Machine-learning estimates, not calculations

A complex of a W-for-Zr substitution and an Y-for-Zr substitution (WZr–YZr) in HfZrO4 (space group Pc) (modeled as an ordered alloy) was studied in ML-estimated HSE06 (remark: shallow levels aren't counted), where its (−4/−5) charge transition level above the VBM equals 5.49 eV. Within surrogate HSE06, a complex of an In-for-Al substitution and a La-for-Al substitution (InAl–LaAl) in α-Al2O3 (remark: shallow levels aren't counted) is found to have a (0/−2) charge transition level above the VBM of 7.54 eV. Ti on Al's site next to interstitial K in rhombohedral LaAlO3 (space group R-3c) was studied in ML-estimated HSE06 (remark: shallow levels aren't counted), where its (+1/0) charge transition level above the VBM equals 5.27 eV. A complex of an In-for-Ti substitution and a vacant Sr site (InTi–VSr) in tetragonal SrTiO3 (space group I4/mcm) was studied in ML-HSE06 (remark: shallow levels aren't counted), where its (0/−1) charge transition level above the VBM equals 0.63 eV. A complex of a Be-for-Ca substitution and a Re-for-Ca substitution (BeCa–ReCa) in CaF2 (space group Fm-3m) was studied in ML-estimated HSE06 (remark: shallow levels aren't counted), where its (+4/+3) charge transition level above the VBM equals 0.16 eV. A complex of a Cr interstitial defect and a H interstitial defect (Cr_i–H_i) in baddeleyite-type HfO2 was studied in estimated HSE06 (remark: shallow levels aren't counted), where its (+1/0) charge transition level above the VBM equals 3.72 eV. Within ML-HSE06, a complex of a Fe interstitial defect and a vanadium interstitial defect in zinc-blende ZnTe (remark: shallow levels aren't counted) is found to have a (+2/+1) charge transition level above the VBM of 0.55 eV. Within ML-predicted HSE06, a complex of a substitutional Pd dopant and a substitutional Pt dopant (PdSi–PtSi) in c-Si (remark: shallow levels aren't counted) is found to have a (+1/0) charge transition level above the VBM of 0.27 eV. Within ML-predicted HSE06, a complex of a N-for-C substitution and a Fe interstitial defect (N_C–Fe_i) in 3C-SiC (space group F-43m) (remark: shallow levels aren't counted) is found to have a (+2/+1) charge transition level above the VBM of 1.3 eV. Within estimated HSE06, a complex of a Nb-for-Al substitution and a vacant N site (NbAl–VN) in wurtzite AlN (space group P63mc) (remark: shallow levels aren't counted) is found to have a (+3/+2) charge transition level above the VBM of 1.85 eV. Within ML-predicted HSE06, a complex of a C interstitial and a Mn interstitial defect (C_i–Mn_i) in C (space group Fd-3m) (remark: shallow levels aren't counted) is found to have a (0/−1) charge transition level above the VBM of 4.21 eV. Na on Ga's site next to Si on Ga's site in wurtzite GaN (space group P63mc) was studied in ML-HSE06 (remark: shallow levels aren't counted), where its (0/−1) charge transition level above the VBM equals 0.8 eV.